Values estimated by a neural network for possibly hypothetical materials (not simulated directly).

Cs2CuAuO4 (space group P2/m) by ML-r2SCAN+U -> bulk modulus 34.7 GPa
Pd3Pb3Sb4 (space group Fmmm) by ML-r2SCAN+rVV10 -> bulk modulus 79 GPa
CaV4Ni9Pd4Ru6 (space group C2) by ML-r²SCAN -> bulk modulus 211 GPa
Y10Se3Pt8 (space group P-1) by ML-r²SCAN -> bulk modulus 91 GPa